Estimates for ideal, clean interfaces

| crystal | theory | remark | work of separation [J/m²] |
|---|---|---|---|
| R-3m Sb2Te2Se(0001) on R-3m RbSmO2(0001) | surrogate r2SCAN+rVV10 | - | 0.3 |
| TaN (10-10) (P-6m2)/SmRh (110) (Pm-3m) junction | surrogate r2SCAN+rVV10 | - | 2.5 |
| La (111) (Fm-3m)/NdCd (110) (Pm-3m) junction | surrogate r2SCAN+rVV10 | - | 1.9 |
| ZrB12 (100) (Fm-3m)/Ni (100) (Fm-3m) junction | surrogate r2SCAN+rVV10 | - | 4.8 |
| SrCl2 (111) (Fm-3m)/Ca2PI (0001) (R-3m) junction | surrogate r2SCAN+rVV10 | - | 0.2 |
| Co2B (211) (I4/mcm)/DyH2 (111) (Fm-3m) junction | surrogate r2SCAN+rVV10 | - | 2.6 |
| TiAl3 (001) (I4/mmm)/Ti3AlN (100) (Pm-3m) junction | surrogate r2SCAN+rVV10 | - | 3.2 |
| Pd (111) (Fm-3m)/HfZrO4 (001) (P21) [ferroelectric hafnia (100)] junction | surrogate r2SCAN+rVV10 | this method failed a lab check: work of separation | 1.4 |
| Bi (01-12) (R-3m)/YH2 (111) (Fm-3m) junction | surrogate r2SCAN+rVV10 | - | 1.4 |
| P63/mmc ScTe(10-10) on Amm2 La4O4Se3(100) | surrogate r2SCAN+rVV10 | this method failed a lab check: work of separation | 0.9 |
| Pbam Y4C5(100) on I4/mcm Co2B(110) | surrogate r2SCAN+rVV10 | - | 2.6 |
| Pb (110) (Fm-3m)/Mo (110) (Im-3m) junction | surrogate r2SCAN+rVV10 | - | 2.5 |
| TaO2 (100) (P42/mnm)/Si3N4 (0001) (P63/m) junction | surrogate r2SCAN+rVV10 | this method failed a lab check: work of separation | 2.4 |
| Cu (111) (Fm-3m)/CaNb2O4 (011) (Pbcm) junction | surrogate r2SCAN+rVV10 | this method failed a lab check: work of separation | 1.7 |
| SnSe (100) (Pnma)/KBiS2 (10-14) (R-3m) junction | surrogate r2SCAN+rVV10 | - | 0.4 |
| HgIn (11-20) (R-3m)/Cs2O (0001) (R-3m) junction | surrogate r2SCAN+rVV10 | this method failed a lab check: work of separation | 0.5 |
| Rh (001)/S-terminated Ti2SC (0001) interface | surrogate r2SCAN+rVV10 | this method has passed no lab check, and failed one on pairs that react | 2.8 |
| TiAl3 (112) (I4/mmm)/Lu2WO6 (100) (P2/c) junction | surrogate r2SCAN+rVV10 | this method failed a lab check: work of separation | 1.4 |
| Li (110)/Zr-terminated CaZrO3 (010) interface | surrogate r2SCAN+rVV10 | this method failed a lab check: a work of adhesion's change between two substrates | 1.2 |
| HfN (100) (Fm-3m)/KLaTe2 (10-14) (R-3m) junction | surrogate r2SCAN+rVV10 | this method failed a lab check: work of separation | 0.8 |
| RuO2 (100) (P42/mnm)/NbAs2 (20-1) (C2/m) junction | surrogate r2SCAN+rVV10 | - | 1.6 |
| Nb2Se (001) (C2/m)/LaVO4 (010) (P21/c) junction | surrogate r2SCAN+rVV10 | this method failed a lab check: work of separation | 1 |
| P4/nmm CuMnAs(100) on C2/m TaSb2(10-1) | surrogate r2SCAN+rVV10 | - | 1.5 |
| Fm-3m LaBi(100) on F-43m BAs(100) | surrogate r2SCAN+rVV10 | this method failed a lab check: work of separation | 1.4 |